# Machine-learning estimates for materials that may not exist (not first-principles results)

At the ML-r2SCAN+rVV10 level, Fm-3m CdF2(110) on P63/m LaBr3(11-20) (remark: this method failed a lab check) shows a work of separation of 0.3 J/m².
According to ML-r2SCAN with hybrid band edges, a film of a-Y0.9Nd0.1O1.09N0.27 on SiGe (remark: a learned potential made the glass; this method failed a lab check; 4f levels left out) has an electron barrier of 1.5 eV.
At the ML-r2SCAN level, orthorhombic Ca5La7Ga2Ge3B21 (space group Pnma, #62) shows a shear modulus of 74 GPa.
According to ML-r2SCAN, triclinic Lu20Ta3HfZrAl15C32 (space group P1, #1) has a formation energy of -0.6 eV/atom.
At the ML-r2SCAN+rVV10 level, NaCl(110) (Fm-3m) on top of RbI(100) (Fm-3m) (remark: this method failed a lab check) shows a work of separation of 0.2 J/m².
According to ML-r2SCAN+rVV10, Sb(0001) in contact with Hf-terminated SrHfO3(101) (remark: this method failed a lab check) has a work of separation of 0.4 J/m².
At the ML-HSE06 + spin-orbit coupling level, the Ga0.3125In0.6875P/Ga0.3125Al0.6875Sb heterojunction, (001) orientation, at the in-plane lattice constant of Al0.1875Ga0.8125Sb (remark: this method failed a lab check) shows an electron barrier from the first layer into the second of 1.0 eV.
At the ML-r2SCAN level, cubic Sr6PbO8 (space group Fm-3m, #225) shows an electronic permittivity of 3.6.
At the ML-r2SCAN level, SrGa2Se2O2 (space group Cccm) (at 300 K) shows an isotopically pure lattice thermal conductivity of 4 W/(m K).
At the ML-r2SCAN level, Ca7ScF16 (space group Fm-3m) shows a predicted band gap of 0.0 eV.
At the ML-r2SCAN+rVV10 with HSE06 band edges level, Cu2CdSnTe4(101) (I-42m) covered by MgI2(01-11) (P-3m1) shows a valence offset (film less substrate) of -1.6 eV.
According to ML-r2SCAN+rVV10 with HSE06 band edges, In4Te3(010) (Pnnm) covered by GeTe(11-20) (R3m) has a valence offset (film less substrate) of 0.0 eV.
At the ML-r2SCAN level, monoclinic Ba3IrIn3 (space group C2/m, #12) shows a plasma frequency of 2.4 eV.
At the ML-HSE06 level, the (010) surface of Cs2SiO2(OH)2 (space group P-1) (from the bulk band edges) shows an ionization potential of 5.2 eV.
According to ML-r2SCAN, rhombohedral Mg3BeHg5Se9 (space group R3, #146) has an electron effective mass of 0.11 m_e.
At the ML-r2SCAN level, amorphous As15Ge10Se27Te48 (remark: a learned potential made the glass) shows a static dielectric constant of 19.